Throughout this document, values are a machine-learned model's estimates of what the named functional would produce, not calculations or measurements. Some random noise has been added.

In ML-HSE06, the total neutral-cluster binding energy associated with a monovacancy with one Te and three As substituted in its first shell in diamond-cubic Ge is about 7.4 eV.
The E_bind for neutral defects (positive means attraction) for vanadium on Ge's site next to interstitial C in zinc-blende SiGe (F-43m, an ordered alloy), according to ML-HSE06, is about 3.1 eV.
Entry for the Sn_{Ce}–Ti_{i} complex in ceria (cerium dioxide) (Fm-3m): ML-HSE06 binding energy (positive if they attract) (between neutral defects) = 1.7 eV.
Applied to germanium (Ge) containing vanadium at an interstitial site attached to a vacancy decorated with three Bi on adjacent substitutional sites (remark: all defects neutral), ML-HSE06 gives the incremental interstitial binding energy as about 1.48 eV.
When nitrogen at an interstitial site at the LaSi2/SiGe(100) interface (remark: an idealized interface) is treated with ML-r2SCAN, the bulk-to-interface segregation energy is about -2.7 eV.
[ML-r2SCAN] The interfacial segregation energy for a single phosphorus atom replacing Si at an interface site in the Hf2Si/SiGe(100) stack (remark: an idealized interface) is -1.56 eV.
For a vacancy of O next to interstitial Mo in ceria (CeO2) (Fm-3m), the ML-HSE06 binding energy (positive if they attract) (between neutral defects) is 1.14 eV.
Turning to a pair made of substitutional Sc on the La site and the N interstitial in rhombohedral lanthanum aluminium oxide (R3̄c), the ML-HSE06 complex binding energy for neutral pair from neutral constituents (energy cost of separating the pair) amounts to about 1.1 eV.
Applied to Br on O's site next to interstitial Nb in ZrSiO4 (I41/amd), ML-HSE06 gives the binding energy (positive if they attract) (between neutral defects) as about -0.6 eV.
[ML-r²SCAN+rVV10] The relaxed work of separation (impurity left on the energetically preferred surface) for Cr(110) deposited over 13.0 atoms/nm² of nitrogen on VC(001) (remark: this method has passed no lab check, and failed one on pairs that react) is 0.7 J m-2.
Within ML-r²SCAN+rVV10, the work of separation after relaxation for NiGe(011) covered first with a sheet density of 1.3e15 silicon atoms per cm² and then with RuAl(110) (remark: this method has passed no lab check, and failed one on pairs that react) comes to about 2.3 J m-2.
The ML-HSE06 functional places the binding energy (positive if they attract) (between neutral defects) for Cr_i–Re_Si in zinc-blende Si0.5Ge0.5 (chemically ordered alloy) at about 2.1 eV.
